{"compound": "Ba3Y6Ti3GeO20", "space_group": "P21/c", "method": "ML-DFT-HSE06", "electronic permittivity": 4.08}
{"compound": "TlY2BiO7", "space_group": "P21/c, No. 14", "method": "ML-DFT-HSE06", "electronic permittivity": 4.61}
{"compound": "ordered CdSn0.5Ge0.5P2", "space_group": "I-4, No. 82", "method": "ML-DFT-r2SCAN", "electronic permittivity": 10.7}
{"compound": "La2Al4O9", "space_group": "Pbam, No. 55", "method": "ML-DFT-HSE06", "electronic permittivity": 3.37}
{"compound": "Nb2Tl3Cu2F16", "space_group": "C2, No. 5", "method": "ML-DFT-r2SCAN", "electronic permittivity": 2.94}
{"compound": "KAsS2", "space_group": "Cc, No. 9", "method": "ML-DFT-r2SCAN", "electronic permittivity by r2SCAN": 4.24}
{"compound": "BiMoO4I", "space_group": "C2/m", "method": "ML-DFT-HSE06", "electronic permittivity": 4.68}
{"compound": "MnSb4O6Cl2", "space_group": "P212121, No. 19", "method": "ML-DFT-HSE06", "electronic permittivity": 4.16}
{"compound": "Y3IrS6", "space_group": "R-3, No. 148", "method": "ML-DFT-r2SCAN", "electronic permittivity by r2SCAN": 7.14}
{"compound": "LaMo3(ScO3)4", "space_group": "R32", "method": "ML-DFT-HSE06", "electronic permittivity": 5.00}
{"compound": "Tm(NO3)3 (thulium nitrate)", "space_group": "P21/c, No. 14", "method": "ML-DFT-HSE06", "electronic permittivity": 2.51}
{"compound": "Nb16AlGa7O36", "space_group": "P213", "method": "ML-r2SCAN+U and HSE06", "electronic permittivity": 6.22}
{"compound": "LuGa5(BO3)6", "space_group": "P-3", "method": "ML-DFT-r2SCAN", "electronic permittivity by r2SCAN": 3.37}
{"compound": "CsPt2S3", "space_group": "R-3m, No. 166", "method": "ML-r2SCAN and r2SCAN+rVV10", "electronic permittivity": 7.04}
{"compound": "AlTlCdFe2F12", "space_group": "P-4m2, No. 115", "method": "ML-DFT-HSE06", "electronic permittivity": 2.44}
{"compound": "CaZrO3 (calcium zirconate)", "space_group": "P4mm, No. 99", "method": "ML-DFT-r2SCAN", "electronic permittivity": 3.98}